rhombohedral Fe3O3(VO4) (R3m), (11-20)-oriented surface / ML-BEEF-vdW, on RPBE's structures / BEEF-vdW hydrogen adsorption energy E_ads -0.9 eV
monoclinic KAlBi (P21/c), (011)-oriented surface / ML-RPBE / DFT-RPBE adsorption energy E_ads of C 3.6 eV
SmTiPd (P4/nmm), (001) surface / ML-RPBE / DFT-RPBE adsorption energy E_ads of N -1.7 eV
YTaSi2 (Amm2), (100) surface / ML-r2SCAN meta-GGA / E_ads of OOH (r2SCAN) 1.6 eV